ML-r2SCAN+rVV10 with HSE06 band edges predicts that HfS2(0001) [P-3m1] on top of TaON(11-1) [P2_1/c] has a valence offset (film less substrate) of 0.22 eV.